# Approximate values from a learned model for possibly hypothetical materials

[ML-r2SCAN+rVV10] tetragonal La4YSe5 (space group I4/m, #87), (101) facet: surface energy per unit area = 0.99 J/m2
[ML-r2SCAN+rVV10] tetragonal Cu2MnSiTe4 (space group I-4, #82), (100) facet: surface energy per unit area = 0.69 J/m2
[ML-DFT (PBEsol)] monoclinic Ca8Ir2Pd (space group Cm, #8), (001) facet: surface energy per unit area = 0.55 J/m2
[ML-r2SCAN meta-GGA] tetragonal CsKAl2Si2 (space group P4mm, #99), (001) facet: surface energy per unit area = 0.09 J/m2
[ML-r2SCAN meta-GGA] ZrTiNi2Sn2 (space group Pm), (110) surface: surface energy per unit area = 1.97 J/m2
[ML-r2SCAN meta-GGA] tetragonal CaIn15Sn4 (space group P4/mmm, #123), (111) facet: surface energy per unit area = 0.36 J/m2
[ML-r2SCAN+rVV10] orthorhombic Ag2HgSiS4 (space group Pmn21, #31), (120) facet: surface energy per unit area = 0.35 J/m2
[ML-r2SCAN meta-GGA] tetragonal ZrCoSi (space group P4/nmm, #129), (001) facet: surface energy per unit area = 1.73 J/m2
[ML-r2SCAN meta-GGA] LaOs2AsSi (space group I4mm), (001) surface: surface energy per unit area = 1.18 J/m2
[ML-r2SCAN meta-GGA] trigonal Sc2IrO6 (space group P-31m, #162), (0001) facet: surface energy per unit area = 0.96 J/m2
[ML-r2SCAN+rVV10] Zn2InAl3Se8 (space group P1), (231) surface: surface energy per unit area = 0.65 J/m2
[ML-r2SCAN+U] tetragonal Sr3Fe2TiO8 (space group P4/mmm, #123), (102) facet: surface energy per unit area = 1.16 J/m2
[ML-r2SCAN meta-GGA] tetragonal LaY2Ti6Si6Ag4 (space group P4/mbm, #127), (100) facet: surface energy per unit area = 1.59 J/m2
[ML-r2SCAN+rVV10] tetragonal La2O (space group I4/mmm, #139), (301) facet: surface energy per unit area = 0.96 J/m2
[ML-r2SCAN meta-GGA] Zr4Te3 (space group I-43d), (211) surface: surface energy per unit area = 0.96 J/m2
[ML-r2SCAN meta-GGA] MoVAs3 (space group Cmcm), (111) surface: surface energy per unit area = 1.15 J/m2
[ML-r2SCAN meta-GGA] monoclinic KAgRu2O8 (space group C2/m, #12), (100) facet: surface energy per unit area = 0.14 J/m2
[ML-DFT (PBEsol)] LiPt5Cu3 (space group Pmmm), (111) surface: surface energy per unit area = 1.77 J/m2
[ML-r2SCAN meta-GGA] rhombohedral KCuCd2 (space group R3m, #160), (01-15) facet: surface energy per unit area = 0.41 J/m2
[ML-r2SCAN meta-GGA] nickel orthosilicate olivine, (010) facet: surface energy per unit area = 1.46 J/m2
[ML-r2SCAN meta-GGA] Ti3Nb3Ir2 (space group R32), (01-18) surface: surface energy per unit area = 2.58 J/m2
[ML-r2SCAN meta-GGA] monoclinic TaNbC2 (space group C2/m, #12), (201) facet: surface energy per unit area = 1.94 J/m2
[ML-r2SCAN meta-GGA] rhombohedral BaSr2Al2ZnNi3 (space group R3m, #160), (10-14) facet: surface energy per unit area = 0.72 J/m2
[ML-r2SCAN+rVV10] PtTi4N3 (space group R-3m), (02-21) surface: surface energy per unit area = 2.14 J/m2
[ML-r2SCAN meta-GGA] tetragonal Cs2PbSi (space group I41/a, #88), (001) facet: surface energy per unit area = 0.19 J/m2
[ML-r2SCAN meta-GGA] orthorhombic ScAg (space group Pnma, #62), (100) facet: surface energy per unit area = 1.36 J/m2
[ML-r2SCAN meta-GGA] antifluorite Rh2As, (221) facet: surface energy per unit area = 1.69 J/m2
[ML-r2SCAN+rVV10] monoclinic In(TeO3)Cl (space group P21/c, #14), (100) facet: surface energy per unit area = 0.47 J/m2
[ML-r2SCAN meta-GGA] hexagonal HoHfSe4 (space group P6/mmm, #191), (10-12) facet: surface energy per unit area = 0.24 J/m2
[ML-r2SCAN meta-GGA] cubic S3Ir2C (space group P4132, #213), (310) facet: surface energy per unit area = 1.32 J/m2
[ML-r2SCAN+rVV10] cubic Hf3GeO8 (space group P-43m, #215), (100) facet: surface energy per unit area = 1.87 J/m2
[ML-r2SCAN+rVV10] trigonal Sn3As2Te6 (space group P-3, #147), (0001) facet: surface energy per unit area = 0.17 J/m2